These calculated values have been blurred a little, so none is exact

compound	symmetry	system	theory	remark	result
diamond-cubic Ge	Fd-3m	Al on Ge's site next to B on Ge's site	approximate HSE06 hybrid DFT	-	binding energy of the complex for neutral defects (positive means attraction) -0.23 eV
α-Al$_2$O$_3$	R$\bar{3}$c	$\mathrm{V_{Al}}$–$\mathrm{H_{i}}$ pair	approximate HSE06 hybrid DFT	v_Al can rearrange into a lower defect	binding energy of the complex for ($\mathrm{V_{Al}}$–$\mathrm{H_{i}}$)$^{0}$ formed from $\mathrm{V_{Al}}^{-}$ + $\mathrm{H_{i}}^{+}$ (positive means attraction) 2.32 eV
monoclinic GaInO$_4$Zn	P2/m	$\mathrm{Sn_{Ga}}$–$\mathrm{V_{Ga}}$ pair, an ordered alloy	approximate HSE06 hybrid DFT	v_Ga can rearrange into a lower defect	binding energy of the complex for ($\mathrm{Sn_{Ga}}$–$\mathrm{V_{Ga}}$)$^{2-}$ formed from $\mathrm{Sn_{Ga}}^{+}$ + $\mathrm{V_{Ga}}^{3-}$ (positive means attraction) 1.7 eV
monoclinic O$_2$Zr	P2$_1$/c	$\mathrm{N_{O}}$–$\mathrm{Nb_{Zr}}$ pair	approximate HSE06 hybrid DFT	-	binding energy of the complex for ($\mathrm{N_{O}}$–$\mathrm{Nb_{Zr}}$)$^{-}$ formed from $\mathrm{N_{O}}^{-}$ + $\mathrm{Nb_{Zr}}^{0}$ (positive means attraction) 0.22 eV
2H-Se$_2$W	-	$\mathrm{N_{Se}}$–$\mathrm{Ta_{W}}$ pair	approximate HSE06 hybrid DFT	-	binding energy of the complex for ($\mathrm{N_{Se}}$–$\mathrm{Ta_{W}}$)$^{2-}$ formed from $\mathrm{N_{Se}}^{-}$ + $\mathrm{Ta_{W}}^{-}$ (positive means attraction) -0.61 eV
ZnTe	F-43m	N on Te's site next to N on Te's site	approximate HSE06 hybrid DFT	-	binding energy of the complex for Fermi energy at the conduction band edge (positive means attraction) -0.52 eV
diamond (C)	-	$\mathrm{N_{C}}$–$\mathrm{Sn_{C}}$ pair	approximate HSE06 hybrid DFT	-	binding energy of the complex for ($\mathrm{N_{C}}$–$\mathrm{Sn_{C}}$)$^{-}$ formed from $\mathrm{N_{C}}^{-}$ + $\mathrm{Sn_{C}}^{0}$ (positive means attraction) 2.52 eV
rutile GeO$_2$	-	$\mathrm{Al_{Ge}}$–$\mathrm{V_{O}}$ pair	approximate HSE06 hybrid DFT	-	binding energy of the complex for ($\mathrm{Al_{Ge}}$–$\mathrm{V_{O}}$)$^{+}$ formed from $\mathrm{Al_{Ge}}^{-}$ + $\mathrm{V_{O}}^{2+}$ (positive means attraction) 1.29 eV
monoclinic ordered Hf$_{0.5}$Zr$_{0.5}$O$_2$	Pc	$\mathrm{Sc_{Hf}}$–$\mathrm{Sc_{Hf}}$ pair, an ordered alloy	approximate HSE06 hybrid DFT	the host may rearrange around Sc_Hf–Sc_Hf(+1); the host may rearrange around Sc_Hf(+1)	binding energy of the complex for ($\mathrm{Sc_{Hf}}$–$\mathrm{Sc_{Hf}}$)$^{+}$ formed from $\mathrm{Sc_{Hf}}^{0}$ + $\mathrm{Sc_{Hf}}^{+}$ (positive means attraction) 0.7 eV
hexagonal GaN	-	$\mathrm{Ge_{Ga}}$–$\mathrm{N_{i}}$ pair	approximate HSE06 hybrid DFT	-	binding energy of the complex for ($\mathrm{Ge_{Ga}}$–$\mathrm{N_{i}}$)$^{+}$ formed from $\mathrm{Ge_{Ga}}^{+}$ + $\mathrm{N_{i}}^{0}$ (positive means attraction) 0.37 eV
β-Ga$_2$O$_3$	-	$\mathrm{S_{O}}$–$\mathrm{Sn_{Ga}}$ pair	approximate HSE06 hybrid DFT	-	binding energy of the complex for Fermi energy at the conduction band edge (positive means attraction) -0.64 eV
anatase O$_2$Ti	I4$_1$/amd	$\mathrm{F_{O}}$–$\mathrm{Nb_{Ti}}$ pair	approximate HSE06 hybrid DFT	-	binding energy of the complex for ($\mathrm{F_{O}}$–$\mathrm{Nb_{Ti}}$)$^{2+}$ formed from $\mathrm{F_{O}}^{+}$ + $\mathrm{Nb_{Ti}}^{+}$ (positive means attraction) 0.07 eV
polar orthorhombic HfO$_2$	Pca2$_1$	$\mathrm{F_{O}}$–$\mathrm{Y_{Hf}}$ pair	approximate HSE06 hybrid DFT	-	binding energy of the complex for ($\mathrm{F_{O}}$–$\mathrm{Y_{Hf}}$)$^{2-}$ formed from $\mathrm{F_{O}}^{-}$ + $\mathrm{Y_{Hf}}^{-}$ (positive means attraction) 0.66 eV
zinc-blende InP	F-43m	N on P's site next to a vacancy of In	approximate HSE06 hybrid DFT	N_P–v_In(+1) can rearrange into a lower defect; the host may rearrange around N_P–v_In(+1); N_P–v_In can rearrange into a lower defect; v_In(0) can rearrange into a lower defect; the host may rearrange around v_In(0); v_In can rearrange into a lower defect	binding energy of the complex for ($\mathrm{N_{P}}$–$\mathrm{V_{In}}$)$^{+}$ formed from $\mathrm{N_{P}}^{0}$ + $\mathrm{V_{In}}^{0}$ + h⁺ (positive means attraction) 1.52 eV
rhombohedral LaAlO3	R-3c	Sr on La's site next to a vacancy of O	approximate HSE06 hybrid DFT	-	binding energy of the complex for neutral defects (positive means attraction) 4.04 eV
beta-N$_4$Si$_3$	-	$\mathrm{B_{Si}}$–$\mathrm{O_{N}}$ pair	approximate HSE06 hybrid DFT	the host may rearrange around O_N(-1)	binding energy of the complex for ($\mathrm{B_{Si}}$–$\mathrm{O_{N}}$)$^{2-}$ formed from $\mathrm{B_{Si}}^{-}$ + $\mathrm{O_{N}}^{-}$ (positive means attraction) -0.31 eV
zinc-blende GaAs	F-43m	Be on Ga's site next to S on As's site	approximate HSE06 hybrid DFT	-	binding energy of the complex for Fermi energy at the valence band edge (positive means attraction) 0.37 eV
bixbyite In$_2$O$_3$	Ia$\bar{3}$	$\mathrm{F_{O}}$–$\mathrm{F_{O}}$ pair	approximate HSE06 hybrid DFT	-	binding energy of the complex for neutral defects (positive means attraction) -0.05 eV
zinc-blende AlAs	F-43m	vacancy of Al next to interstitial H	approximate HSE06 hybrid DFT	v_Al–H_i can rearrange into a lower defect; v_Al(+1) can rearrange into a lower defect; v_Al can rearrange into a lower defect	binding energy of the complex for Fermi energy at the valence band edge (positive means attraction) 1.39 eV
zinc-blende GaP	F$\bar{4}$3m	$\mathrm{Cd_{Ga}}$–$\mathrm{V_{Ga}}$ pair	approximate HSE06 hybrid DFT	Cd_Ga–v_Ga can rearrange into a lower defect; v_Ga can rearrange into a lower defect	binding energy of the complex for ($\mathrm{Cd_{Ga}}$–$\mathrm{V_{Ga}}$)$^{2-}$ formed from $\mathrm{Cd_{Ga}}^{-}$ + $\mathrm{V_{Ga}}^{-}$ (positive means attraction) -0.18 eV
Si2N2O	Cmc21	B on Si's site next to a vacancy of N	approximate HSE06 hybrid DFT	B_Si–v_N(+2) can rearrange into a lower defect; B_Si–v_N can rearrange into a lower defect; v_N can rearrange into a lower defect	binding energy of the complex for ($\mathrm{B_{Si}}$–$\mathrm{V_{N}}$)$^{2+}$ formed from $\mathrm{B_{Si}}^{+}$ + $\mathrm{V_{N}}^{+}$ (positive means attraction) 2.75 eV
Si-I	-	$\mathrm{Al_{Si}}$–$\mathrm{Au_{Si}}$ pair	approximate HSE06 hybrid DFT	-	binding energy of the complex for ($\mathrm{Al_{Si}}$–$\mathrm{Au_{Si}}$)$^{2-}$ formed from $\mathrm{Al_{Si}}^{-}$ + $\mathrm{Au_{Si}}^{-}$ (positive means attraction) 0.13 eV
zinc-blende Si$_{0.5}$Ge$_{0.5}$	F$\bar{4}$3m	$\mathrm{B_{Ge}}$–$\mathrm{O_{i}}$ pair, an ordered alloy	approximate HSE06 hybrid DFT	-	binding energy of the complex for ($\mathrm{B_{Ge}}$–$\mathrm{O_{i}}$)$^{-}$ formed from $\mathrm{B_{Ge}}^{-}$ + $\mathrm{O_{i}}^{0}$ (positive means attraction) 0.78 eV
wurtzite BeO	P63mc	F on O's site next to a vacancy of Be	approximate HSE06 hybrid DFT	-	binding energy of the complex for neutral defects (positive means attraction) 8.53 eV
zinc-blende SZn	-	$\mathrm{V_{S}}$–$\mathrm{V_{S}}$ pair	approximate HSE06 hybrid DFT	-	binding energy of the complex for ($\mathrm{V_{S}}$–$\mathrm{V_{S}}$)$^{2+}$ formed from $\mathrm{V_{S}}^{0}$ + $\mathrm{V_{S}}^{2+}$ (positive means attraction) 0.53 eV
zinc-blende SeZn	F$\bar{4}$3m	$\mathrm{Li_{Zn}}$–$\mathrm{N_{Se}}$ pair	approximate HSE06 hybrid DFT	the host may rearrange around Li_Zn–N_Se(+1)	binding energy of the complex for Fermi energy at the valence band edge (positive means attraction) 0.58 eV
4H-CSi	P6$_3$mc	$\mathrm{B_{C}}$–$\mathrm{Cl_{C}}$ pair	approximate HSE06 hybrid DFT	-	binding energy of the complex for ($\mathrm{B_{C}}$–$\mathrm{Cl_{C}}$)$^{2-}$ formed from $\mathrm{B_{C}}^{-}$ + $\mathrm{Cl_{C}}^{-}$ (positive means attraction) 0.16 eV
α-quartz O$_2$Si	P3$_2$21	$\mathrm{P_{Si}}$–$\mathrm{O_{i}}$ pair	approximate HSE06 hybrid DFT	-	binding energy of the complex for Fermi energy at the valence band edge (positive means attraction) -1.03 eV
tetragonal O$_4$SiZr	I4$_1$/amd	$\mathrm{F_{O}}$–$\mathrm{N_{O}}$ pair	approximate HSE06 hybrid DFT	F_O–N_O(+5) may not be converged; the host may rearrange around F_O–N_O(+5); the host may rearrange around N_O(+4)	binding energy of the complex for ($\mathrm{F_{O}}$–$\mathrm{N_{O}}$)$^{5+}$ formed from $\mathrm{F_{O}}^{+}$ + $\mathrm{N_{O}}^{4+}$ (positive means attraction) -0.66 eV
rutile O$_2$Sn	P4$_2$/mnm	$\mathrm{F_{O}}$–$\mathrm{Sb_{Sn}}$ pair	approximate HSE06 hybrid DFT	-	binding energy of the complex for neutral defects (positive means attraction) -0.67 eV
w-AlN	-	$\mathrm{Ge_{Al}}$–$\mathrm{Zn_{Al}}$ pair	approximate HSE06 hybrid DFT	-	binding energy of the complex for neutral defects (positive means attraction) 5.34 eV
CaF2	Fm-3m	O on F's site next to O on F's site	approximate HSE06 hybrid DFT	the host may rearrange around O_F(+1)	binding energy of the complex for ($\mathrm{O_{F}}$–$\mathrm{O_{F}}$)$^{+}$ formed from $\mathrm{O_{F}}^{0}$ + $\mathrm{O_{F}}^{+}$ (positive means attraction) 4.13 eV